Estimates for ideal, clean interfaces

* TaNi₂(112) covered by Fe(110): ML-estimated r2SCAN+rVV10 work per unit area to separate the interface into two free surfaces 4.28 J/m²
* Ge₄As₂Te₇(0001) covered by Nb₂Se(001): ML-estimated r2SCAN+rVV10 (remark: this method failed a lab check: work of separation) work per unit area to separate the interface into two free surfaces 0.59 J/m²
* Pt₃Sn(111)–PbF₂(111) interface: ML-estimated r2SCAN+rVV10 (remark: this method failed a lab check: a work of adhesion's change between two substrates) reversible work per unit area to separate the interface into two free surfaces 0.73 J/m²
* TmIn₃(110) covered by DyH₂(110): ML-estimated r2SCAN+rVV10 work per unit area to separate the interface into two free surfaces 1.51 J/m²
* Fd-3m YRh2(100) on P4/nmm PrSF(001): ML-estimated r2SCAN+rVV10 (remark: this method failed a lab check: work of separation) work per unit area to separate the interface into two free surfaces 1.76 J/m²
* YCu₅(0001) covered by Ta₃B₂(110): ML-estimated r2SCAN+rVV10 work per unit area to separate the interface into two free surfaces 3.96 J/m²
* R-3m Bi2Te2S(0001) on P63/m Si3N4(0001): ML-estimated r2SCAN+rVV10 work per unit area to separate the interface into two free surfaces 0.95 J/m²
* MoSi₂(101) covered by HfB₂(112̄0): ML-estimated r2SCAN+rVV10 work per unit area to separate the interface into two free surfaces 3.72 J/m²
* RbDyS₂(112̄0) covered by fcc Co(100): ML-estimated r2SCAN+rVV10 (remark: this method failed a lab check: work of separation) work per unit area to separate the interface into two free surfaces 1.5 J/m²
* La₂Pd₂O₅(100) covered by Sb(0001): ML-estimated r2SCAN+rVV10 (remark: this method failed a lab check: work of separation) work per unit area to separate the interface into two free surfaces 0.56 J/m²
* Fm-3m ScSb(100) on R-3m CuInO2(01-12): ML-estimated r2SCAN+rVV10 (remark: this method failed a lab check: work of separation) work per unit area to separate the interface into two free surfaces 1.04 J/m²
* NaBr(110) covered by CuInSe₂(110): ML-estimated r2SCAN+rVV10 work per unit area to separate the interface into two free surfaces 0.56 J/m²
* NbC(100) covered by HoTe(100): ML-estimated r2SCAN+rVV10 work per unit area to separate the interface into two free surfaces 1.31 J/m²
* InSb(100) covered by SrMg(100): ML-estimated r2SCAN+rVV10 (remark: this method failed a lab check: work of separation) work per unit area to separate the interface into two free surfaces 1.83 J/m²
* Pt(111) covered by BaAg₅(112̄1): ML-estimated r2SCAN+rVV10 work per unit area to separate the interface into two free surfaces 2.89 J/m²
* Mg₂Sn(111) covered by BeTe(111)B: ML-estimated r2SCAN+rVV10 work per unit area to separate the interface into two free surfaces 0.83 J/m²
* TaMoN(001) covered by ZrS(001): ML-estimated r2SCAN+rVV10 work per unit area to separate the interface into two free surfaces 0.98 J/m²
* RbTmO₂(101̄1) covered by Ir₂Si(001): ML-estimated r2SCAN+rVV10 (remark: this method failed a lab check: work of separation) work per unit area to separate the interface into two free surfaces 0.93 J/m²
* TaAs₂(201̄) covered by Pt₂Si(112): ML-estimated r2SCAN+rVV10 work per unit area to separate the interface into two free surfaces 2.21 J/m²
* Cr(110) covered by LaPd₃(100): ML-estimated r2SCAN+rVV10 work per unit area to separate the interface into two free surfaces 3.9 J/m²
* Gd₂BiO₂(103) covered by Ti₂AlN(0001): ML-estimated r2SCAN+rVV10 work per unit area to separate the interface into two free surfaces 3.17 J/m²
* GdNbO₄(010) covered by Hf₃Te₂(001): ML-estimated r2SCAN+rVV10 (remark: this method failed a lab check: work of separation) work per unit area to separate the interface into two free surfaces 0.41 J/m²
* Ti₃O(101̄1) covered by Al(111): ML-estimated r2SCAN+rVV10 work per unit area to separate the interface into two free surfaces 3.41 J/m²
* Pmmn Cu3Ge(100) on Pm-3m RuAl(110): ML-estimated r2SCAN+rVV10 work per unit area to separate the interface into two free surfaces 3.37 J/m²